We used a machine-learned model to estimate what the named method would give for every value below; these are not calculations or measurements. Some random noise has been added.

Within ML-r2SCAN+rVV10, the work of separation for the Ni(001)-on-Mg-ended KMgF3(001) (cubic perovskite structure) interface carrying 1.1e15 B atoms per square centimetre (remark: this method failed a lab check: a work of adhesion's change between two substrates) comes to about 0.8 J/m2.
The interfacial work of separation (both surfaces relaxed, impurity retained by the one that binds it more strongly) obtained with ML-r2SCAN+rVV10 for CuAu(101) in contact with SnO2(101) (rutile structure) across an interface containing 4.4 H atoms per square nanometre (remark: this method failed a lab check: a work of adhesion's change between two substrates) is 0.87 J/m².
For reference, the ML-r2SCAN relaxed adhesion energy (work per area to split the interface, minimized over which surface keeps the impurity) for Sb(0001)/C-ended W2C(110) (ζ-Fe2N structure) with 0.38 ML of P between film and substrate (remark: not checked against measurements) is about 0.50 J/m².
ML-r2SCAN+rVV10 puts the work of separation for Ru-ended RuSi(111) (caesium chloride structure) covered first with H at a coverage of 0.80 ML and then with Nb(110) (remark: this method has passed no lab check, and failed one on pairs that react) at 3.2 J/m².
Evaluating the relaxed work of adhesion for the TiN(001)-on-LiTaO3(11-20) (lithium niobate structure) interface carrying Mn at 0.61 monolayer coverage (remark: not checked against measurements) with ML-r2SCAN gives 1.8 J/m².
Estimated relaxed interfacial work of separation for the TiN(001)/MnP-type PtSi(011) interface with 11.1 Cr atoms per square nanometre (remark: not checked against measurements) (ML-r2SCAN): 2.8 J/m2.
This section concerns Ru(0001) deposited over 9.2 S atoms per square nanometre on LiF(001) (rock salt structure) (remark: not checked against measurements), whose work of separation after relaxation in ML-r2SCAN is 0.2 J/m2.
With exchange and correlation described by ML-r2SCAN+rVV10, the relaxed separation energy per unit area for β-gallia-type Ga2O3(100) coated with Pt(111), with Mn impurities at 2.8e14 cm⁻² at the boundary (remark: this method failed a lab check: a work of adhesion's change between two substrates) is 1.20 J/m2.
In the case of CuZn(110) on C40-type TaSi2(11-21) with 13.0 atoms of N per square nanometre between them (remark: not checked against measurements), the work of adhesion (energy per area to part the interface into relaxed surfaces, leaving the impurity where the energy is lower) from ML-r2SCAN is 0.9 J/m².
